ML estimates for real and hypothetical materials

## RbInSe3 in Cc
ML-hybrid DFT (HSE06) results
estimated bandgap: 2.36 eV

## K2TbCl5 in Pnma
ML-hybrid DFT (HSE06) results
remark: 4f levels left out
estimated bandgap: 6.25 eV